Machine-learning estimates, not calculations

hafnium dodecaboride (110)/potassium selenide (110) junction | ML-r²SCAN+rVV10 (remark: this method failed a lab check: work of separation) | work of separation: 1.63 J/m²
zinc diphosphide (001)/Hf<sub>2</sub>N<sub>2</sub>S (01-11) junction | ML-r²SCAN+rVV10 | work of separation: 0.64 J/m²
SrZnF<sub>4</sub> (112)/calcium carbonate (10-14) junction | ML-r²SCAN+rVV10 | work of separation: 0.8 J/m²
bcc tungsten (110)/hafnium (10-11) junction | ML-r²SCAN+rVV10 | work of separation: 5.11 J/m²
magnesium (0001)/SrPd<sub>5</sub> (0001) junction | ML-r²SCAN+rVV10 | work of separation: 3.87 J/m²
MgAs<sub>4</sub> (100)/calcium titanate (010) junction | ML-r²SCAN+rVV10 | work of separation: 0.67 J/m²
zirconium tritelluride (10-1)/thorium monotelluride (110) junction | ML-r²SCAN+rVV10 | work of separation: 1.65 J/m²
mercury polonide (110)/BaAg<sub>2</sub> (011) junction | ML-r²SCAN+rVV10 | work of separation: 1.6 J/m²
Li(110) on BeO(11−20) (wurtzite structure) | ML-r²SCAN+rVV10 (remark: this method failed a lab check: a work of adhesion's change between two substrates) | work of separation: 0.76 J/m²
cuprous chromite (1-102)/aluminum arsenide (110) junction | ML-r²SCAN+rVV10 | work of separation: 0.91 J/m²
NbIr<sub>3</sub> (110)/niobium pentoxide (100) junction | ML-r²SCAN+rVV10 (remark: this method failed a lab check: work of separation) | work of separation: 2.31 J/m²
tantalum arsenide (001)/titanium digermanide (010) junction | ML-r²SCAN+rVV10 | work of separation: 3.35 J/m²
P4/mmm CoPt(001) on Pa-3 MgTe2(100) | ML-r²SCAN+rVV10 (remark: this method failed a lab check: work of separation) | work of separation: 2.18 J/m²
iridium monosilicide (010)/bcc tungsten (100) junction | ML-r²SCAN+rVV10 | work of separation: 4.64 J/m²
Cmcm BaPd(010) on P63/mmc Zn(0001) | ML-r²SCAN+rVV10 | work of separation: 1.34 J/m²
ZrNi<sub>3</sub> (0001)/diplatinum silicide (101) junction | ML-r²SCAN+rVV10 | work of separation: 3.46 J/m²